Surrogate-model predictions

When F-43m BeTe(110) on Pnma CaZrO3(010) is calculated with ML-r2SCAN+rVV10, the work of separation per unit area is 1.18 J m⁻².
We ran ML-r2SCAN+rVV10 on Cu(111) bonded to YB-terminated YB2(11−21) (remark: this method has passed no lab check, and failed one on pairs that react) and found that its interface separation energy is 2.92 J m⁻².